Formula & Theory & Interface energy [J/m²] \\
\hline
ZrW2 deposited on c-BN(110) & ML-DFT-r2SCAN & 3.32 \\